Surrogate-model predictions

## cubic Mo3Ga(100)/cubic CoSi(100) junction
ML-r2SCAN+rVV10 results
work of separation (WoS): 3.8 J/m²

## orthorhombic ScGe(001)/cubic ZrB12(110) junction
ML-r2SCAN+rVV10 results
work of separation (WoS): 2.9 J/m²

## cubic Co2MnSi(110)/cubic GaN(110) junction
ML-r2SCAN+rVV10 results
remark: this method failed a lab check: work of separation
work of separation (WoS): 2.05 J/m²

## Fm-3m TaN(100) on P63/mmc PtSn(10-11)
ML-r2SCAN+rVV10 results
work of separation (WoS): 2.1 J/m²

## hexagonal WS2(0001)/cubic BaSnO3(110) junction
ML-r2SCAN+rVV10 results
work of separation (WoS): 0.38 J/m²

## Pt-terminated PtCoO2(0001)–TiAl(101) interface
ML-r2SCAN+rVV10 results
remark: this method has passed no lab check, and failed one on pairs that react
interfacial cleavage energy: 6.53 J/m²

## Fm-3m LaSe(100) on Pnma PdGe(101)
ML-r2SCAN+rVV10 results
work of separation (WoS): 1.77 J/m²

## LiF(110)–Ce(111) interface
ML-r2SCAN+rVV10 results
remark: this method failed a lab check: a work of adhesion's change between two substrates
interfacial cleavage energy: 0.77 J/m²

## hexagonal Nb3Se4(10-10)/orthorhombic SrGd2O4(001) junction
ML-r2SCAN+rVV10 results
remark: this method failed a lab check: work of separation
work of separation (WoS): 1.58 J/m²

## I-42d AgAlTe2(110) on Pnma PbCl2(100)
ML-r2SCAN+rVV10 results
work of separation (WoS): 0.51 J/m²

## Fd-3m PrMg2(100) on P21/m Pt6Si5(001)
ML-r2SCAN+rVV10 results
work of separation (WoS): 3.44 J/m²

## Pm-3m MgPd(110) on Fm-3m Pt(110)
ML-r2SCAN+rVV10 results
work of separation (WoS): 3.59 J/m²

## tetragonal TiAlN2(001) [rock salt (100)]/3C-Ag(100) junction
ML-r2SCAN+rVV10 results
work of separation (WoS): 2.01 J/m²

## body-centered cubic V(110)/orthorhombic Y4C5(010) junction
ML-r2SCAN+rVV10 results
work of separation (WoS): 4.3 J/m²

## hexagonal Nb3S4(10-10)/trigonal TiSe2(0001) junction
ML-r2SCAN+rVV10 results
work of separation (WoS): 1.31 J/m²

## body-centered cubic Ta(110)/tetragonal BaSe3(100) junction
ML-r2SCAN+rVV10 results
remark: this method failed a lab check: work of separation
work of separation (WoS): 3.64 J/m²

## β-gallia-structured Al2O3(100)–K(110) interface
ML-r2SCAN+rVV10 results
remark: this method failed a lab check: a work of adhesion's change between two substrates
interfacial cleavage energy: 0.42 J/m²

## orthorhombic Zr3AlN(021)/anti-ThCr2Si2-type Gd2BiO2(103) junction
ML-r2SCAN+rVV10 results
work of separation (WoS): 2.33 J/m²

## Fm-3m VN(100) on Cc Cu2GeS3(010)
ML-r2SCAN+rVV10 results
remark: this method failed a lab check: work of separation
work of separation (WoS): 1.04 J/m²

## Sc(0001) on NiSi(011) (MnP structure)
ML-r2SCAN+rVV10 results
remark: this method has passed no lab check, and failed one on pairs that react
interfacial cleavage energy: 4.03 J/m²

## P42/mnm IrO2(101) on P-3m1 HfTe2(0001)
ML-r2SCAN+rVV10 results
work of separation (WoS): 0.46 J/m²

## hexagonal SrCuAs(0001)/cubic CsF(100) junction
ML-r2SCAN+rVV10 results
work of separation (WoS): 0.74 J/m²

## trigonal BaZnO2(10-10)/A-Nd2O3(01-11) junction
ML-r2SCAN+rVV10 results
work of separation (WoS): 1.51 J/m²

## Cu3Au-type VIr3(100)/hexagonal Na3Sb(0001) junction
ML-r2SCAN+rVV10 results
remark: this method failed a lab check: work of separation
work of separation (WoS): 1.62 J/m²